Properties predicted by machine learning for real and hypothetical materials (not calculations):

[ML-r2SCAN+rVV10] Sc(0001) on SiO2(110) (rutile structure) (remark: this method failed a lab check): work of separation (WoS) = 2.50 J m-2
[ML-r²SCAN] Sr2YGe4 (No. 71): shear modulus = 35.1 GPa
[ML-r2SCAN+rVV10] non-crystalline Si16.1Al9.7B8.2Zn3.4O62.5 (remark: a learned potential made the glass): formation energy = -2.82 eV per atom
[ML-r2SCAN+rVV10] La6Sn2ON (Fm-3m): bulk elastic modulus = 76 GPa
[ML-r²SCAN] RhCe (P63/mmc), (10-10) surface: work function Φ = 2.59 eV
[ML-r2SCAN with HSE06 band edges] TbSbO4 (No. 141), Hf substituting for Tb, in the growth environment that most promotes this defect (remark: further charges may be stable): E_form (EF at midgap) = -0.31 eV
[ML-r2SCAN+rVV10] NaSrTeF (P4/nmm): predicted band gap Eg = 2.89 eV
[ML-r2SCAN, quasi-harmonic to first order] Co3MnTiGe2 (No. 160): αV/3 at 300 K (r2SCAN) = 9.7 ×10⁻⁶ K⁻¹
[ML-r2SCAN+rVV10] SrCuPm2 (No. 225) (remark: 4f levels left out): predicted band gap Eg = 0.00 eV
[ML-r²SCAN] PtZrCo2 (102) (No. 131): work function Φ = 4.09 eV
[ML-r²SCAN] CuPtLaGe2 (No. 164): predicted band gap Eg = 0.00 eV
[ML-r²SCAN] Ga6CuBa (No. 123): shear modulus = 37.6 GPa
[ML-r²SCAN] AuTi3Sb5 (No. 113), Ti–Au exchange defect, charge: 0: swap energy ΔE_swap for two nearby atoms = 1.22 eV
[ML-r²SCAN] Hg2MgSc (No. 123): predicted band gap Eg = 0.00 eV
[ML-r²SCAN] Cr10Ag6O33 (010) (No. 2): ionization potential = 7.17 eV
[ML-r²SCAN] SnP2S6 (No. 146): electronic dielectric permittivity εel (r2SCAN meta-GGA) = 6.25